Estimates for ideal, clean interfaces

ThRh$_{3}$(111) [Pm-3m] on a Zn(0001) [P6$_{3}$/mmc] substrate / estimated r²SCAN+rVV10 / W$_{sep}$: 2.75 J/m2
P63/mmc Cr2AlC(10-10) on R3m BaTiO3(11-20) / estimated r²SCAN+rVV10 (remark: this method failed a lab check: work of separation) / W$_{sep}$: 1.12 J/m2
P(010) [Cmce] on a BaS(100) [Fm-3m] substrate / estimated r²SCAN+rVV10 / W$_{sep}$: 0.5 J/m2
Pt(100) [Fm-3m] on a Co(111) [Fm-3m] substrate / estimated r²SCAN+rVV10 / W$_{sep}$: 4.7 J/m2